Estimates for ideal, clean interfaces

{"compound": "hexagonal Pd2Ge(11-21) on cubic Cr3Si(110)", "method": "estimated r2SCAN+rVV10", "ideal work of separation [J/m^2]": 3.98}
{"compound": "orthorhombic Pt2Ge3(100) on tetragonal BaAu2O4(100)", "method": "estimated r2SCAN+rVV10", "remark": "this method failed a lab check: work of separation", "ideal work of separation [J/m^2]": 2.82}
{"compound": "hexagonal CuS(0001) on hexagonal BN(0001)", "method": "estimated r2SCAN+rVV10", "remark": "this method failed a lab check: work of separation", "ideal work of separation [J/m^2]": 0.4}
{"compound": "cubic Cu2O(111) on rhombohedral SnSb2Te4(0001)", "method": "estimated r2SCAN+rVV10", "ideal work of separation [J/m^2]": 0.64}
{"compound": "P63/mmc Ti2AlC(0001) on C2/m Nb6C5(11-1)", "method": "estimated r2SCAN+rVV10", "ideal work of separation [J/m^2]": 4.04}
{"compound": "TiAl(101) on Pd2Si(10−11) (Fe2P structure)", "method": "estimated r2SCAN+rVV10", "remark": "this method has passed no lab check, and failed one on pairs that react", "ideal work of separation [J/m^2]": 3.2}
{"compound": "Pnma MoGe2(001) on R-3m KPrTe2(0001)", "method": "estimated r2SCAN+rVV10", "remark": "this method failed a lab check: work of separation", "ideal work of separation [J/m^2]": 0.51}
{"compound": "orthorhombic ScSi(001) on cubic LaNi2(111)", "method": "estimated r2SCAN+rVV10", "ideal work of separation [J/m^2]": 2.08}